Properties predicted by machine learning for materials that may not exist (not simulated directly)

[ML-r²SCAN+rVV10 with HSE06 band edges] 1L WSe2 supported on Au(100) (remark: this method failed a lab check): barrier height Φ_Bn = 0.93 eV
[ML-r²SCAN+rVV10 with HSE06 band edges] 1L GaS supported on Rh(100) (remark: this method failed a lab check): barrier height Φ_Bn = 1.05 eV
[ML-r²SCAN+rVV10 with HSE06 band edges] 1L WSi2N4 supported on Pt3Sn(111) (remark: this method failed a lab check): barrier height Φ_Bn = 1.56 eV
[ML-r²SCAN+rVV10 with HSE06 band edges] 1L ZrSe3 supported on Cd(0001) (remark: this method failed a lab check): barrier height Φ_Bn = 0.38 eV
[ML-r²SCAN+rVV10 with HSE06 band edges] 1L GaS supported on PtTe (remark: this method failed a lab check): barrier height Φ_Bn = 1.18 eV
[ML-r²SCAN+rVV10 with HSE06 band edges] 1L PtTe2 supported on TiSe2 (remark: this method failed a lab check): barrier height Φ_Bn = 0.98 eV
[ML-r²SCAN+rVV10 with HSE06 band edges] 1L GaSe supported on graphite (remark: this method failed a lab check): barrier height Φ_Bn = 1.20 eV
[ML-r²SCAN+rVV10 with HSE06 band edges] monolayer PtS2 on 1T-TaSe2 (remark: this method failed a lab check): barrier height Φ_Bn = 0.77 eV
[ML-r²SCAN+rVV10 with HSE06 band edges] 1L GaTe supported on CuZn(110) (remark: this method failed a lab check): barrier height Φ_Bn = 0.58 eV
[ML-r²SCAN+rVV10 with HSE06 band edges] 1L WSi2N4 supported on ZrN(100) (remark: this method failed a lab check): barrier height Φ_Bn = -0.05 eV
[ML-r²SCAN+rVV10 with HSE06 band edges] 1L antimonene supported on TaN(110) (remark: this method failed a lab check): barrier height Φ_Bn = 0.89 eV
[ML-r²SCAN+rVV10 with HSE06 band edges] 1L GaS supported on Pd(100) (remark: this method failed a lab check): barrier height Φ_Bn = 1.15 eV